We used a machine-learned model to estimate what the named method would give for every value below; these are not calculations or measurements. Some random noise has been added.

ML-HSE06 hybrid DFT binding energy of the complex for neutral defects (energy released on pairing) for the complex formed by interstitial Nb and interstitial Pd (Nb_i–Pd_i) in diamond cubic Si: 1.1 eV.
The table lists the ML-r2SCAN meta-GGA segregation energy (minimum dopant energy over interface sites minus its energy within the semiconductor) for the W interstitial placed at the GdSi (FeB type)-on-Si(110) interface (remark: an idealized interface) as -4.4 eV.
For the interfacial dopant segregation energy of Cu at an interstitial site at an interface site in the Ti$_{3}$Rh$_{5}$/Si(110) stack (remark: an idealized interface), ML-r2SCAN meta-GGA yields -1.4 eV.
For a defect pair in 1L-MoSe$_{2}$ with the Si-on-Se substitution next to substitutional O on the Se site, the defect-pair binding energy (all species neutral, positive for attraction) at the ML-HSE06 hybrid DFT level of theory is 0.0 eV.
The predicted interstitial binding energy (relative to the existing neutral cluster and a distant neutral interstitial, positive if bound) for diamond cubic Si (Fd-3m) containing a single vanadium interstitial attached to a vacancy with three Al on neighbouring lattice sites, using ML-HSE06 hybrid DFT, is 2.09 eV.
In the ML-r2SCAN meta-GGA description of an extra B atom between lattice sites at the interface between Pt and Si(110) (remark: an idealized interface), the interface segregation energy (referenced to the dopant inside the semiconductor, negative if the best interface site attracts it) is -4.2 eV.
The table lists the ML-HSE06 hybrid DFT pair binding energy (energy of the isolated neutral defects minus that of the neutral pair) for an added Na atom on top of the layer as a nearest neighbour of the Al adatom in 1L-WS$_{2}$ as 1.7 eV.
In ML-r²SCAN+rVV10, the relaxed separation work (lower of the values for leaving the impurity on the film or on the substrate) associated with the Sb(0001)/B-terminated ScB$_{2}$(11$\bar{2}$1) (aluminium diboride structure) boundary decorated with an amount of H equivalent to 0.83 ML (remark: this method has passed no lab check, and failed one on pairs that react) is 0.74 J m-2.
ML-HSE06 hybrid DFT predicts the binding energy (positive if they attract) (between neutral defects) for interstitial H next to interstitial vanadium in alpha-quartz GeO2 (P3121) to be 1.26 eV.
Note that the ML-HSE06 hybrid DFT binding energy (positive if they attract) (between neutral defects) for a pair made of Cr incorporated on the Zn sublattice and a Ti interstitial in wurtzite ZnO (P6₃mc) is 1.09 eV.
Note on the C_{Zr}-Zn_{Zr} associate in HZO (Pc, chemically ordered alloy): binding energy (positive if they attract) (between neutral defects) with ML-HSE06 hybrid DFT is 0.04 eV.
The ML-HSE06 hybrid DFT functional places the complex binding energy for neutral defects (positive means attraction) for platinum at the silicon position adjacent to zinc at the silicon position (Pt_Si–Zn_Si) in zinc-blende GeSi (long-range-ordered alloy) at 0.2 eV.
Checked the ML-HSE06 hybrid DFT binding energy (positive if they attract) (between neutral defects) for the complex formed by a Na interstitial defect and a Zr interstitial defect (Naᵢ–Zrᵢ) in zinc-blende ZnSe and got about 1.1 eV.
For reference, the ML-r2SCAN meta-GGA segregation energy per atom (most stable interface position minus a position inside the semiconductor) for a single Ti interstitial sitting between the Ni$_{2}$P (relaxed from COD 1537576) film and the Ge(111) surface (remark: an idealized interface) is about -3.68 eV.
For Rh(111) on LaAlO$_{3}$(10$\bar{1}$4) (rhombohedral perovskite structure) with Mg at a coverage of 0.40 ML between them (remark: not checked against measurements), we find the ML-r2SCAN meta-GGA relaxed adhesion energy (work per area to split the interface, minimized over which surface keeps the impurity) to be 1.1 J m-2.
According to ML-r²SCAN+rVV10, the film-substrate work of separation (including relaxation, with the impurity remaining on the surface where it is more stable) for the NiAl(110)/HfSi$_{2}$(101) (C49 structure) stack with Cl impurities at 4.7e14 cm⁻² between the layers (remark: this method has passed no lab check, and failed one on pairs that react) equals 0.7 J m-2.
For Be on Si's site next to Li on Si's site in diamond cubic Si (Fd-3m), the ML-HSE06 hybrid DFT binding energy (energy cost of separating the pair) for neutral pair from neutral constituents is 1.7 eV.
The ML-r2SCAN meta-GGA prediction for the minimum segregation energy (interface minus semiconductor interior, at the most favourable site) of one Na atom in an interstitial position at the interface between Yb and Ge(110) (remark: an idealized interface) is about -1.87 eV.
